crystal  space group  theory  result
SrSn4Se5  Immm  ML-r²SCAN and r²SCAN+rVV10  optical dielectric constant 21.3
KV2AgS2O9  P-1  ML-r²SCANh  optical dielectric constant 3.22
CsBaRhH6  F-43m  ML-DFT-r2SCAN  optical dielectric constant 3.47
livingstonite (HgSb4S8)  -  ML-DFT-r2SCAN  optical dielectric constant 9.6
C7H6BNO3  P21/c  ML-DFT-r2SCAN  optical dielectric constant calculated with r2SCAN 2.87
RaNi4O8  R-3m  ML-HSE06, on the structure from r²SCAN+U  optical dielectric constant 5.59
Na10InAuO8  Pmmn  ML-DFT-r2SCAN  optical dielectric constant calculated with r2SCAN 3.06
Ca3Mo2O10  P21/c  ML-r²SCAN and HSE06  optical dielectric constant 3.18
AgPbZrNbO6  R3  ML-DFT-r2SCAN  optical dielectric constant calculated with r2SCAN 5.83
aluminium vanadate  C2/m  ML-DFT-HSE06  optical dielectric constant 4.37
SrGe2F6  C2/c  ML-DFT-HSE06  optical dielectric constant 2.40
Ca6Ta3Co3W6O34  Pmma  ML-r²SCAN+U and HSE06  optical dielectric constant 4.27
Tl2AgTaTe4  C2/c  ML-DFT-r2SCAN  optical dielectric constant calculated with r2SCAN 9.3
Mg5Mo3(CO2)2O6  R-3m  ML-DFT-r2SCAN  optical dielectric constant calculated with r2SCAN 4.79
Pr3SbO3  C2/m  ML-DFT-r2SCAN  optical dielectric constant 8.4
lithium aluminum telluride  I-42d  ML-r²SCAN and r²SCAN+rVV10  optical dielectric constant 5.56